Machine-learning estimates, not calculations

film of Ni2Si(001) on LaN(100) by ML-r2SCAN+rVV10 (remark: this method failed a lab check: work of separation) -> ideal work of separation (W_sep) 2.7 J m-2
film of Sr(0001) on Pa(110) by ML-r2SCAN+rVV10 -> ideal work of separation (W_sep) 1.6 J m-2
Fm-3m Li2Se(110) on Pnnm In4Se3(010) by ML-r2SCAN+rVV10 -> ideal work of separation (W_sep) 0.4 J m-2
film of Ti(0001) on LaB6(111) by ML-r2SCAN+rVV10 -> ideal work of separation (W_sep) 4.1 J m-2
film of AgLaOS(102) on SrMg2Sb2(0001) by ML-r2SCAN+rVV10 -> ideal work of separation (W_sep) 1.1 J m-2
film of Cr(100) on KCl(100) by ML-r2SCAN+rVV10 (remark: this method failed a lab check: work of separation) -> ideal work of separation (W_sep) 0.3 J m-2
R-3m Y2C(0001) on Cmcm BaPd(111) by ML-r2SCAN+rVV10 -> ideal work of separation (W_sep) 1.6 J m-2
film of ScB2(11-20) on Y2MoO6(100) by ML-r2SCAN+rVV10 (remark: this method failed a lab check: work of separation) -> ideal work of separation (W_sep) 2.5 J m-2
In(101) on Nb2C(0001) (anti-CdI2 structure) by ML-r2SCAN+rVV10 (remark: this method has passed no lab check, and failed one on pairs that react) -> separation work 3.3 J m-2
film of RuO2(100) on BiGaO3(001) by ML-r2SCAN+rVV10 (remark: this method failed a lab check: work of separation) -> ideal work of separation (W_sep) 1.2 J m-2
film of CrGeTe3(0001) on InSe(0001) (P63/mmc) by ML-r2SCAN+rVV10 -> ideal work of separation (W_sep) 0.3 J m-2
film of SiSe2(110) on LiCl(100) by ML-r2SCAN+rVV10 -> ideal work of separation (W_sep) 0.2 J m-2
Pm-3m NbIr3(111) on P42/mnm Ti2N(210) by ML-r2SCAN+rVV10 -> ideal work of separation (W_sep) 4.7 J m-2
film of BaO(100) on Li2S(110) by ML-r2SCAN+rVV10 -> ideal work of separation (W_sep) 0.7 J m-2
R-3m MoB2(10-14) on I-42d CdGeAs2(100) by ML-r2SCAN+rVV10 (remark: this method failed a lab check: work of separation) -> ideal work of separation (W_sep) 1.7 J m-2
film of LuS(100) on CuAl(001) by ML-r2SCAN+rVV10 -> ideal work of separation (W_sep) 1.9 J m-2
film of AuSn(0001) on tetragonal PbTiO3(100) by ML-r2SCAN+rVV10 (remark: this method failed a lab check: work of separation) -> ideal work of separation (W_sep) 0.7 J m-2
film of CuAu(110) on cubic La(111) by ML-r2SCAN+rVV10 -> ideal work of separation (W_sep) 2.8 J m-2
film of CuAlTe2(001) on ZnTe(100) by ML-r2SCAN+rVV10 -> ideal work of separation (W_sep) 2.1 J m-2
rock salt-structured NbN(110)–Sr(111) interface by ML-r2SCAN+rVV10 (remark: this method has passed no lab check, and failed one on pairs that react) -> separation work 2.4 J m-2
I-42m Cu2ZnGeS4(110) on F-43m BN(110) by ML-r2SCAN+rVV10 -> ideal work of separation (W_sep) 0.6 J m-2
film of Cr2AlC(0001) on NaScO2(0001) by ML-r2SCAN+rVV10 (remark: this method failed a lab check: work of separation) -> ideal work of separation (W_sep) 0.7 J m-2
film of Cr2AlC(0001) on YB2(11-20) by ML-r2SCAN+rVV10 -> ideal work of separation (W_sep) 3.7 J m-2
film of Ge(111) on CaZn2P2(0001) by ML-r2SCAN+rVV10 -> ideal work of separation (W_sep) 1.3 J m-2
lithium niobate-structured LiTaO3(11−20)–K(110) interface by ML-r2SCAN+rVV10 (remark: this method failed a lab check: a work of adhesion's change between two substrates) -> separation work 0.9 J m-2
Fm-3m PtSn2(111) on P-3m1 MgO2H2(0001) by ML-r2SCAN+rVV10 (remark: this method failed a lab check: work of separation) -> ideal work of separation (W_sep) 0.2 J m-2
film of SiO2(001) (I-42d) on ScTaO4(110) by ML-r2SCAN+rVV10 -> ideal work of separation (W_sep) 2 J m-2
film of AuSn(10-10) on VNi3(101) by ML-r2SCAN+rVV10 -> ideal work of separation (W_sep) 3.2 J m-2
film of YPd3(111) on Na(100) by ML-r2SCAN+rVV10 -> ideal work of separation (W_sep) 1.3 J m-2
film of YGe3(010) on ZrSiSe(001) by ML-r2SCAN+rVV10 -> ideal work of separation (W_sep) 1.4 J m-2
film of TaN(10-10) (P-62m) on CaSnF6(01-12) by ML-r2SCAN+rVV10 (remark: this method failed a lab check: work of separation) -> ideal work of separation (W_sep) 3 J m-2
P63/mmc Co(10-10) on I4/mmm Rb2HgO2(001) by ML-r2SCAN+rVV10 (remark: this method failed a lab check: work of separation) -> ideal work of separation (W_sep) 0.8 J m-2